Estimates for ideal, clean interfaces

Co₃O₄ (100)/Ga₂Se₃ (010) by surrogate r2SCAN+rVV10 → work of separation 1.57 J/m²
Fm-3m Al(100) on P63/mmc Er(10-11) by surrogate r2SCAN+rVV10 → work of separation 2.7 J/m²